Machine-learning estimates, not calculations

According to ML-estimated HSE06, an extra, interstitial F atom paired with interstitial N in wurtzite GaN has a binding energy (Fermi level at the valence band's top) of 1.34 eV. According to ML-predicted HSE06, the La_Hf-Li_Hf pair in m-HfO2 has a binding energy (positive if they attract) (La_Hf(-1) + Li_Hf(-1) → La_Hf–Li_Hf(-2)) of 0.87 eV. According to ML-estimated r2SCAN, migration of interstitial P in SiC (F-43m) (3C, charge +3) has a migration energy of 2.41 eV.